The following values are all machine-learning estimates of the named functional's results, rather than calculations or measurements. Some random noise has been added.

For reference, the estimated r2SCAN+rVV10 work of separation (relaxed, with the impurity staying on whichever surface gives the lower energy) for the Rh (001)/SiC (10-10) (4H structure) interface after the addition of a sheet density of 1.3e15 F atoms per cm² (remark: this method failed its lab check) is about 0.5 J/m2.
[estimated r2SCAN+rVV10] The work of separation (relaxed separated slabs minus the joined interface, per unit area, with the impurity on its preferred side) for the Ag (001)/SnO<sub>2</sub> (101) (rutile structure) interface after the addition of Cl at an areal density of 4.3 nm^-2 (remark: this method failed a lab check: a work of adhesion's change between two substrates) is about 0.7 J/m2.
Next is an interface holding Cl at a dose of 1.3e15 cm^-2 between W (110) and N-terminated TaN (11-21) (ε-TaN structure) (remark: not checked against measurements), where estimated r2SCAN puts the interfacial work of separation at about 1.78 J/m2.
For the Ga (010)/NiSi<sub>2</sub> (110) (fluorite structure) stack with a sheet density of 5.9e14 O atoms per cm² between the layers (remark: not checked against measurements), the relaxed separation work expected from estimated r2SCAN is 0.9 J/m2.
Estimated r2SCAN puts the relaxed work of adhesion for the interface between In (101) and ZrO<sub>2</sub> (111) (baddeleyite structure) containing N impurities at 1.1e15 cm⁻² (remark: not checked against measurements) at about 0.2 J/m2.
For the Sb (0001)/TiSi<sub>2</sub> (001) (C54 structure) interface after the addition of 3.6e14 atoms/cm² of O (remark: not checked against measurements), the estimated r2SCAN work of separation (relaxed, with the impurity staying on whichever surface gives the lower energy) is about 0.3 J/m2.
